Within ML-r2SCAN+rVV10, ML SnO/Au(110) is found to have a unrelaxed work of separation of 1.2 J/m².
Within ML-r2SCAN+rVV10, ML TiS3/Ti3C2Cl2 is found to have a unrelaxed work of separation of 0.3 J/m².
ML Bi2Se3/Pb(100) was studied in ML-r2SCAN+rVV10, where its unrelaxed work of separation equals 0.4 J/m².
ML Bi2Se3/Cu(100) was studied in ML-r2SCAN+rVV10, where its unrelaxed work of separation equals 1.5 J/m².
Within ML-r2SCAN+rVV10, ML HfSe2/Zr(0001) is found to have a unrelaxed work of separation of 2.2 J/m².
Within ML-r2SCAN+rVV10, monolayer SnS on Cd(10-10) is found to have a unrelaxed work of separation of 0.5 J/m².
ML PtSe2/MoSi2(110) was studied in ML-r2SCAN+rVV10, where its unrelaxed work of separation equals 1.1 J/m².